# Approximate values from a learned model for materials that may not exist (not calculations)

When a neutral Pd vacancy defect in BaSr3ZrSn6Pd in Pnma (μ_Pd at the Pd-rich limit) is calculated with ML-DFT-r2SCAN, the defect formation energy is 1.95 eV.

We ran ML-r2SCAN+rVV10 on a neutral Te vacancy defect in P2Sb2Te3 in R-3m (μ_Te at the Te-rich limit) and found that its defect formation energy is 0.92 eV.

When a neutral Pd vacancy defect in MgPd8Rh3 in P-6m2 (μ_Pd at the Pd-rich limit) is calculated with ML-DFT-r2SCAN, the defect formation energy is 1.05 eV.

When a neutral Se vacancy defect in CuAgSb2Se6 in P-1 (μ_Se at the Se-rich limit) is calculated with ML-HSE06+D3, the defect formation energy is 0.78 eV.

We ran ML-DFT-r2SCAN on a neutral Zr vacancy defect in Zr5Ga2Ge in I4/mcm (μ_Zr at the Zr-rich limit) and found that its defect formation energy is 2.43 eV.

When a neutral S vacancy defect in KNaSb2Se2S2 in P1 (μ_S at the S-rich limit) is calculated with ML-r2SCAN+rVV10, the defect formation energy is 1.56 eV.

We ran ML-r2SCAN+rVV10 on a neutral S vacancy defect in YInS3 in Cmce (μ_S at the S-rich limit) and found that its defect formation energy is 2.43 eV.

When a neutral Ta vacancy in Ta3Sb in Pmmn (Ta-rich) is calculated with ML-DFT-r2SCAN, the defect formation energy is 1.45 eV.

We ran ML-DFT-r2SCAN on a neutral Ag vacancy defect in Ag6La in R-3m (μ_Ag at the Ag-rich limit) and found that its defect formation energy is 0.55 eV.

We ran ML-DFT-r2SCAN on a neutral Rh vacancy defect in Rh2Ni11 in I-43m (μ_Rh at the Rh-rich limit) and found that its defect formation energy is 1.27 eV.

We ran ML-DFT-r2SCAN on a neutral Ru vacancy in SrRuO4 in P21/c (Ru-rich) and found that its defect formation energy is 5.89 eV.

When a neutral Se vacancy defect in MgGe2Se5 in C2221 (μ_Se at the Se-rich limit) is calculated with ML-r2SCAN+rVV10, the defect formation energy is 1.43 eV.

When a neutral F vacancy defect in Rb2GaSi4O10F in R3m (μ_F at the F-rich limit) is calculated with ML-DFT-r2SCAN, the defect formation energy is 6.25 eV.

We ran ML-DFT-r2SCAN on a neutral Se vacancy defect in BaAl4B4PbSe14 in I-42d (μ_Se at the Se-rich limit) and found that its defect formation energy is 2.56 eV.

We ran ML-DFT-r2SCAN on a neutral Ta vacancy defect in TaV2Au2 in I4/mmm (μ_Ta at the Ta-rich limit) and found that its defect formation energy is 2.78 eV.

When a neutral Te vacancy defect in SnAs2Te4 in R-3m (μ_Te at the Te-rich limit) is calculated with ML-r2SCAN+rVV10, the defect formation energy is 1.27 eV.

We ran ML-r2SCAN+rVV10 on a neutral Ag vacancy defect in HfTi3Ag8Te12 in C2/m (μ_Ag at the Ag-rich limit) and found that its defect formation energy is 0.22 eV.

We ran ML-DFT-r2SCAN on a neutral Si vacancy in Hf5Si3 in P63/mcm (Si-rich) and found that its defect formation energy is 4.09 eV.

We ran ML-r2SCAN+rVV10 on a neutral Se vacancy defect in K2HgSnSe4 in I-42m (μ_Se at the Se-rich limit) and found that its defect formation energy is 1.62 eV.

When a neutral Ag vacancy defect in Na4CuAgSb2 in C2/m (μ_Ag at the Ag-rich limit) is calculated with ML-r2SCAN+rVV10, the defect formation energy is 0.91 eV.

We ran ML-DFT-r2SCAN on a neutral C vacancy defect in Y6C3Te2 in C2/m (μ_C at the C-rich limit) and found that its defect formation energy is 1.82 eV.

When a neutral N vacancy defect in Sc4N3 in I-43d (μ_N at the N-rich limit) is calculated with ML-DFT-r2SCAN, the defect formation energy is 4.64 eV.

When a neutral Sr vacancy defect in CsSr2Mg2Sc8Te14 in R-3m (μ_Sr at the Sr-rich limit) is calculated with ML-r2SCAN+rVV10, the defect formation energy is 1.88 eV.

We ran ML-DFT-r2SCAN on a neutral V vacancy in Ta3V2B12 in P6/mmm (V-rich) and found that its defect formation energy is 1.60 eV.

We ran ML-DFT-r2SCAN on a neutral Al vacancy defect in MgAl12O19 in P63/mmc (μ_Al at the Al-rich limit) and found that its defect formation energy is 11.88 eV.

When a neutral Re vacancy defect in Mn2ReO6 in P-31m (μ_Re at the Re-rich limit) is calculated with ML-DFT-r2SCAN, the defect formation energy is 5.52 eV.

When a neutral vanadium vacancy defect in LaV3B3 in Immm (μ_V at the V-rich limit) is calculated with ML-DFT-r2SCAN, the defect formation energy is 2.92 eV.

We ran ML-DFT-r2SCAN on a neutral La vacancy defect in La5Pd2In19 in P4/mmm (μ_La at the La-rich limit) and found that its defect formation energy is 3.00 eV.

We ran ML-r2SCAN+U on a neutral O vacancy defect in NaNiGe2O6 in P-1 (μ_O at the O-rich limit) and found that its defect formation energy is 1.50 eV.

We ran ML-r2SCANh on a neutral Cd vacancy in Cd3Zn4Cr4Se12 in P1 (Cd-rich) and found that its defect formation energy is 1.01 eV.

We ran ML-r2SCAN+rVV10 on a neutral O vacancy defect in scheelite-type potassium perrhenate (μ_O at the O-rich limit) and found that its defect formation energy is 4.29 eV.

When a neutral Ni vacancy in CaLaNiSi in R3m (Ni-rich) is calculated with ML-DFT-r2SCAN, the defect formation energy is 0.99 eV.